Surrogate-model predictions

With ML-estimated HSE, we obtain for Al on Zr's site next to interstitial Fe in monoclinic ZrO2 in P21/c a binding energy E_b (isolated defects minus complex) for neutral pair from neutral constituents of 3.77 eV.
With ML-estimated HSE, we obtain for the C_Si-F_O associate in zircon-type HfSiO4 a binding energy E_b (isolated defects minus complex) for C_Si[2-] + F_O[-] → (C_Si–F_O)[3-] of 0.63 eV.
Calculations on the Sn_Al-Zr_Al associate in wurtzite AlN with ML-HSE yield a binding energy E_b (isolated defects minus complex) for Sn_Al[-] + Zr_Al[-] → (Sn_Al–Zr_Al)[2-] of 1.03 eV.
Calculations on the Lu_Ga-Sb_Ga associate in β-Ga2O3 in C2/m, #12 with estimated HSE yield a binding energy E_b (isolated defects minus complex) for Lu_Ga[0] + Sb_Ga[0] → (Lu_Ga–Sb_Ga)[0] of 0.11 eV.
Calculations on the As_Ga-Zr_Ga associate in zinc-blende GaAs with estimated HSE yield a binding energy E_b (isolated defects minus complex) for As_Ga[+] + Zr_Ga[+] → (As_Ga–Zr_Ga)[2+] of -0.19 eV.
Calculations on Au on Si's site next to Zn on Si's site in diamond cubic Si in Fd-3m with estimated HSE yield a binding energy E_b (isolated defects minus complex) for E_F at the CBM of 0.66 eV.
With ML-estimated HSE, we obtain for the La_Ti-Ni_i associate in rutile (TiO2) a binding energy E_b (isolated defects minus complex) for La_Ti[-] + Ni_i[2+] → (La_Ti–Ni_i)[+] of 0.18 eV.
Calculations on the Te_O-Y_Si associate in alpha-quartz SiO2 with ML-HSE yield a binding energy E_b (isolated defects minus complex) for Te_O[0] + Y_Si[-] → (Te_O–Y_Si)[-] of 0.94 eV.
With surrogate HSE, we obtain for the Sc_Sn-H_i associate in tetragonal rutile SnO2 a binding energy E_b (isolated defects minus complex) for neutral pair from neutral constituents of 2.88 eV.
Calculations on the La_Ga-Te_N associate in alpha-GaN with surrogate HSE yield a binding energy E_b (isolated defects minus complex) for La_Ga[0] + Te_N[2+] → (La_Ga–Te_N)[2+] of 0.33 eV.
With estimated HSE, we obtain for Hf on In's site next to Mn on In's site in bixbyite In2O3 in Ia-3 a binding energy E_b (isolated defects minus complex) for Hf_In[+] + Mn_In[2+] → (Hf_In–Mn_In)[3+] of -0.58 eV.
With estimated HSE, we obtain for P on C's site next to interstitial vanadium (V, which isn't a vacancy) in C in Fd-3m a binding energy E_b (isolated defects minus complex) for neutral pair from neutral constituents of 2.96 eV.
With ML-estimated HSE, we obtain for the Ag_Hf-Si_Hf associate in HfZrO4 in Pc, #7 (atomically ordered alloy) a binding energy E_b (isolated defects minus complex) for Ag_Hf[3-] + Si_Hf[0] → (Ag_Hf–Si_Hf)[3-] of 0.79 eV.
Calculations on the Hf_Cd-W_Cd associate in cubic CdTe with ML-HSE yield a binding energy E_b (isolated defects minus complex) for Hf_Cd[2+] + W_Cd[0] → (Hf_Cd–W_Cd)[2+] of 0.22 eV.
Calculations on the F_P-Cr_i associate in 3C-GaP with estimated HSE yield a binding energy E_b (isolated defects minus complex) for F_P[+] + Cr_i[+] → (F_P–Cr_i)[2+] of 0.57 eV.
Calculations on the Al_C-Re_C associate in 3C-SiC in F-43m, #216 with estimated HSE yield a binding energy E_b (isolated defects minus complex) for Al_C[0] + Re_C[3+] → (Al_C–Re_C)[3+] of 0.68 eV.